Surrogate-model predictions

ML-r2SCAN+rVV10 predicts that Fd-3m LaPt₂(111) on top of Cmc2₁ Mg₂PN₃(100) (remark: this method failed a lab check: work of separation) has an ideal work of separation (W_sep) of 1.78 J m-2. ML-r2SCAN+rVV10 gives Fm-3m Cu(110) on top of Pbca ZnSb(010) (remark: this method failed a lab check: work of separation) an ideal work of separation (W_sep) of 1.94 J m-2. ML-r2SCAN+rVV10 predicts that Pm-3m Ti3AlN(110) on C2/m TaSb2(001) has an ideal work of separation (W_sep) of 3.63 J m-2. ML-r2SCAN+rVV10 gives P6₃/mmc Ti₂AlN(0001) on top of Pnma LaAsTe(001) (remark: this method failed a lab check: work of separation) an ideal work of separation (W_sep) of 2.33 J m-2. ML-r2SCAN+rVV10 gives Mg(0001) deposited on β-silicon nitride-type Si₃N₄(0001) (remark: this method failed its lab check) a separation work of 1.86 J m-2. ML-r2SCAN+rVV10 gives F-43m LiZnN(100) on top of Fm-3m SrCl₂(110) an ideal work of separation (W_sep) of 0.74 J m-2. ML-r2SCAN+rVV10 predicts that P6₃/mmc TaS₂(0001) on top of R-3m Pt₃Te₄(0001) has an ideal work of separation (W_sep) of 0.43 J m-2. ML-r2SCAN+rVV10 gives Al(001) deposited on Sr-terminated SrHfO₃(010) (remark: this method failed a lab check: a work of adhesion's change between two substrates) a separation work of 1.03 J m-2.